Predictions of a model fitted to DFT for materials that may not exist (not calculations)

formula	theory	specific mass [g/cc]
glassy 62.6Al2O3·22.8MgO·14.6SiO2	an ML model of a learned potential	2.84
glassy Si0.8Al0.2O0.95N0.633	an ML model of a learned potential	2.70
amorphous Ge19Te39S42	an ML model of a learned potential	3.99
amorphous As9Ga16Ge11Te52Se12	an ML model of a learned potential	5.15